Q: What does ML-r2SCAN+U give for triclinic CoSnP2O7 (P1)?
A: The C12 is 32 GPa.

Q: What does ML-r²SCAN give for tetragonal bismuth thiophosphate (I41/acd)?
A: The C12 is 18 GPa.